A fitted model's guesses for known or invented materials

At the ML-r2SCAN+rVV10 level, amorphous Al61Si35Hf4 oxynitride with 50% N (remark: a learned potential made the glass) shows a ΔEf of -2.15 eV atom⁻¹.